Note: every value here is a machine-learned estimate of the named method's result; none was calculated or measured. Some random noise has been added.

This section concerns a defect pair of substitutional N and substitutional P in diamond-cubic germanium (No. 227), whose complex binding energy for neutral defects (energy cost of separating the pair) in ML-predicted HSE06 is 1.4 eV.
The ML-predicted HSE06 number for the association energy (neutral pair from neutral constituents, > 0 is attractive) of a pair made of an oxygen substitutional and a vanadium substitutional in diamond-cubic Ge is about 2.5 eV.
For a monovacancy with two Zn and one Si substituted in its first shell in Ge, the ML-predicted HSE06 total complex binding energy (summed formation energies of the neutral constituents minus that of the neutral cluster) is about 2.0 eV.
For the interface between W(110) and matlockite-type LaOBr(001) containing B at an areal density of 5.8 nm^-2 (remark: this method failed a lab check: a work of adhesion's change between two substrates), the relaxed work of separation (impurity left on the energetically preferred surface) expected from ML-predicted r2SCAN+rVV10 is 0.55 J m-2.
The work of adhesion (energy per area to part the interface into relaxed surfaces, leaving the impurity where the energy is lower) for Ag(111) on ζ-Fe2N-type W₂C(101) with 1.4e15 atoms/cm² of B trapped beneath the film (remark: this method has passed no lab check, and failed one on pairs that react), according to ML-predicted r2SCAN+rVV10, is about 1.6 J m-2.
The ML-predicted r2SCAN+rVV10 film-substrate work of separation (including relaxation, with the impurity remaining on the surface where it is more stable) for Ag(001) deposited over Si at a dose of 2.5e14 cm^-2 on In₂O₃(0001) (corundum type) (remark: this method failed a lab check: a work of adhesion's change between two substrates) is 1.56 J m-2.
Result for the Cu(111)/Zr-terminated aluminium diboride-type ZrB₂(0001) interface with 8.2e14 Mg atoms per square centimetre (remark: not checked against measurements), ML-predicted r²SCAN level, relaxed adhesion energy (work per area to split the interface, minimized over which surface keeps the impurity): 2.3 J m-2.
The predicted interface segregation energy (lowest-energy interface site minus semiconductor bulk site) for interstitial B in the interfacial region of Ta₂B/Si(111) (remark: an idealized interface), using ML-predicted r²SCAN, is -4.3 eV.
The table lists the ML-predicted HSE06 binding energy (positive if they attract) (between neutral defects) for the palladium-scandium pair (Pd_i–Sc_Si) in zinc-blende SiGe (F-43m, cubic, ordered alloy phase) as about 1.7 eV.
At the ML-predicted r2SCAN+rVV10 level, the work of separation after relaxation for γ-LiAlO2-type LiAlO₂(100) coated with NiAl(110), with Si at a coverage of 0.59 ML at the boundary (remark: this method failed a lab check: a work of adhesion's change between two substrates) is 0.6 J m-2.
